Machine-learning estimates, not calculations

| formula | theory | remark | work of separation [J m-2] |
|---|---|---|---|
| Ti$_5$Se$_4$(100)/Sr$_2$Sn(101) junction | surrogate r2SCAN+rVV10 | this method failed a lab check: work of separation | 0.88 |